Neural-network predictions for materials that may not exist (not first-principles results)

## MnPd6In5 (Cmmm, No. 65)
ML-DFT-r2SCAN results
interband ε2 (0.5 eV): 55

## Ba3AlZn6In5Au5 (Immm)
ML-DFT-r2SCAN results
highest plasma frequency: 4.9 eV

## AlN(10-10)/Sr2Sn(101) stack
ML-r2SCAN+rVV10 with HSE06 band edges results
conduction offset (film less substrate): 2.0 eV

## La5Bi4O (I4/m, No. 87)
ML-r2SCAN+rVV10 results
lowest plasmon: 2 eV